Estimated by a model fitted to DFT

formula, functional, remark, work of separation W_sep [J/m²]
Pnma GeSe(100) on P63/mmc BaNiO3(11-20), estimated r²SCAN+rVV10, -, 0.7
cubic CuBr(111)A on rhombohedral Al2O3(0001), estimated r²SCAN+rVV10, -, 0.8
body-centered cubic Li(100) on tetragonal NbPd3(001), estimated r²SCAN+rVV10, -, 2.4
tetragonal Sn(110) on rhombohedral CdCN2(01-12), estimated r²SCAN+rVV10, this method failed a lab check: work of separation, 0.5
Ni(001)/LaGaO3(100), estimated r²SCAN+rVV10, this method failed a lab check: a work of adhesion's change between two substrates, 1.8
3C-Ag(111) on trigonal GeO2(10-10), estimated r²SCAN+rVV10, this method failed a lab check: work of separation, 1.9
bct In(101) on cubic LuRh2(110), estimated r²SCAN+rVV10, -, 3
R-3m LiPb(10-11) on Fm-3m CaF2(110), estimated r²SCAN+rVV10, this method failed a lab check: work of separation, 0.9
MAX-phase Ti2GaN(0001) on tetragonal CoGa3(001), estimated r²SCAN+rVV10, -, 4.1
CuPd(110)/B-terminated ScB2(0001), estimated r²SCAN+rVV10, "this method has passed no lab check, and failed one on pairs that react", 4.3
tetragonal HfH2(101) on hexagonal Hf(10-11), estimated r²SCAN+rVV10, -, 3.1
rhombohedral RbLuS2(10-14) on tetragonal Pr2O2Te(103), estimated r²SCAN+rVV10, -, 1
orthorhombic K2PtS2(011) on NaCl-type LiI(110), estimated r²SCAN+rVV10, -, 0.3
hexagonal BN(0001) on orthorhombic Ca2SnO4(111), estimated r²SCAN+rVV10, -, 0.5
cubic LiZn(110) on orthorhombic LaYO3(100), estimated r²SCAN+rVV10, this method failed a lab check: work of separation, 1.3
cubic Ta3Al2C(110) on monoclinic MoTe2(001), estimated r²SCAN+rVV10, -, 1.2